Compound  Space group  Case  Method  Remark  Result
SrHfN2  No. 129  interstitial H (H_i), Δμ at the growth limit of lowest defect ΔH_f  ML-r2SCAN with HSE06 band edges  further charges may be stable  formation energy with the Fermi level at midgap 0.5 eV
PdSi9(0001) slab  No. 166  -  ML-DFT (r2SCAN)  -  electron work function 4.6 eV
Bi4Ti3O12  P-1  -  ML-HSEsol  -  predicted energy gap 3.4 eV
junction between potassium niobate and lead hafnate, strained to SrTiO3 (001)  -  -  an ML model of a dielectric-dependent hybrid with spin–orbit coupling  this method failed a lab check  band offset CBM(PbHfO3) − CBM(KNbO3) 1.0 eV